Wherever a method is named below, the value is a machine-learned estimate of what it would give, not a calculation or measurement. Some random noise has been added.

The estimated r2SCAN value of the interfacial work of separation for Pd(111) deposited over F at 7.0 atoms per nm² on wurtzite-type ZnO(10-10) (remark: not checked against measurements) is 0.63 J/m².
The predicted work of adhesion (energy per area to part the interface into relaxed surfaces, leaving the impurity where the energy is lower) for a layer of Cu(001) on a substrate of anti-anatase-type Mo2N(001) with Al at 6.7 atoms per nm² sandwiched between them (remark: this method has passed no lab check, and failed one on pairs that react), using estimated r2SCAN+rVV10, is about 3.35 J/m2.
Question: For the Sn(100)/4H-type SiC(11-20) boundary decorated with 1.9e14 atoms/cm² of C (remark: not checked against measurements), what is the film-substrate work of separation (including relaxation, with the impurity remaining on the surface where it is more stable) in estimated r2SCAN? Answer: about 1.6 J/m².
For the work of adhesion (energy per area to part the interface into relaxed surfaces, leaving the impurity where the energy is lower) for an interface holding 3.8 F atoms per square nanometre between CuAu(101) and Zr-ended ZrB2(0001) (aluminium diboride structure) (remark: not checked against measurements), the estimated r2SCAN value is about 1.6 J/m2.
The estimated r2SCAN+rVV10 prediction for the work of separation after relaxation of Al(111) deposited over a sheet density of 8.7e14 N atoms per cm² on TaSi2(11-21) (C40 structure) (remark: this method has passed no lab check, and failed one on pairs that react) is about 1.6 J/m².
Based on estimated r2SCAN+rVV10, the work of adhesion (energy per area to part the interface into relaxed surfaces, leaving the impurity where the energy is lower) for CuAu(101) deposited over 3/4 ML of N on Zr-ended aluminium diboride-type ZrB2(0001) (remark: this method has passed no lab check, and failed one on pairs that react) is estimated at 1.98 J/m².
According to estimated r2SCAN+rVV10, the interfacial work of separation (both surfaces relaxed, impurity retained by the one that binds it more strongly) for a layer of Mg(0001) on a substrate of rock salt-type MgO(001) with 0.56 ML of F sandwiched between them (remark: this method failed a lab check: a work of adhesion's change between two substrates) equals about 0.5 J/m2.
For K(110) on B-ended CuAl2-type Ta2B(001) with Cl impurities at 1.2e15 cm⁻² trapped beneath the film (remark: this method has passed no lab check, and failed one on pairs that react), the estimated r2SCAN+rVV10 relaxed work of adhesion is 0.3 J/m².
Turning to the interface between Au(111) and Ta2Si(112) (CuAl2 structure) containing H impurities at 1.1e15 cm⁻² (remark: not checked against measurements), the estimated r2SCAN separation energy per unit area (after relaxation, impurity kept on the side that minimizes the energy) amounts to 1.3 J/m2.
The estimated r2SCAN number for the relaxed adhesion energy (work per area to split the interface, minimized over which surface keeps the impurity) of the W(110)/ZrO2(101) (tetragonal zirconia structure) stack with a sheet density of 1.3e15 N atoms per cm² between the layers (remark: not checked against measurements) is 0.8 J/m².
Based on estimated r2SCAN+rVV10, the interfacial work of separation for the interface between RuAl(110) and YF3(111) (β-YF3 structure) containing Mg at 1/2 monolayer coverage (remark: this method failed a lab check: a work of adhesion's change between two substrates) is estimated at 0.7 J/m².
Result for Pt(001)/IrO2(110) (rutile structure) with 0.23 ML of Cl between film and substrate (remark: not checked against measurements), estimated r2SCAN level, impurity-modified work of separation: 0.96 J/m2.
